Output of a DFT surrogate for real and hypothetical materials.

ML-DFT (r2SCAN) run on crystalline Mo in contact with a-HfSiO4, with 4.5 O/nm² at the interface (remark: a learned potential made the glass) finished: unrelaxed interfacial separation energy per unit area = 1.3 J/m^2
ML-DFT (r2SCAN) run on MoPt in contact with a-SiO2 (remark: a learned potential made the glass) finished: unrelaxed interfacial separation energy per unit area = 1.0 J/m^2